These calculated values have been blurred a little, so none is exact.

In this work, the binding energy for neutral defects (positive means attraction) for Mg on Si's site next to Mg on Si's site in β-Si3N4 (P63/m) (remark: the host may rearrange around Mg_Si–Mg_Si(0)) at the approximate HSE level is about 1.8 eV.
With exchange and correlation described by approximate HSE, the binding energy for neutral defects (positive means attraction) for the P-vacancy pair (P_Ge–V_Ge) in α-quartz GeO₂ (P3₁21) (remark: the host may rearrange around P_Ge–v_Ge(0); P_Ge–v_Ge can rearrange into a lower defect; v_Ge can rearrange into a lower defect) is 4.0 eV.
For the Sb-Sn pair (Sb_Ge–Sn_Ge) in alpha-Ge, we find the approximate HSE binding energy for neutral defects (positive means attraction) to be 0.19 eV.
If you need the binding energy for neutral defects (positive means attraction) for the N-N pair (N_O–N_O) in zircon-type ZrSiO₄, approximate HSE gives about 1.5 eV.
